## tetragonal Ca14Ce7Ga2Ni7Ge16 (P4mm)
ML-r2SCAN meta-GGA results
maximum spin moment within an atomic sphere: 0.81 μ_B

## Na2SnMnCl6 (R3)
ML-r2SCAN+rVV10 results
m* of holes parallel to the (001) plane: 2.98 m₀

## N2H6OS (P21/c)
ML-r2SCAN+rVV10 results
splitting between the lowest and second-lowest conduction bands: 0.58 eV

## tetragonal Mn4PdCu15 (P4/mmm)
ML-r2SCAN meta-GGA results
resistivity × MFP, worst axis: 14.6 ×10⁻¹⁶ Ω m²

## Sr6ZnIn (I4/mmm)
ML-r2SCAN meta-GGA results
LSPR quality factor −ε′/ε″ (λ = 633 nm): 1.41

## tetragonal LaAlBi2 (P4/mmm)
ML-r2SCAN+rVV10 results
lightness in the CIE L*a*b* color space: 83.5

## Mg11Ga10Ni6Ir6 (P-62m)
ML-r2SCAN meta-GGA results
T_Debye: 333 K

## Hg2V3Cl8 (C2/m)
ML-r2SCAN+U+rVV10 results
magnetic moment per atom: 0.417 μB/atom